Machine-learning estimates, not calculations

Si-I, $\mathrm{Te_{Si}}$–$\mathrm{Be_{Si}}$ center | surrogate HSE06 hybrid DFT | pairing energy (Fermi level at the valence band maximum, positive means attraction): 2.09 eV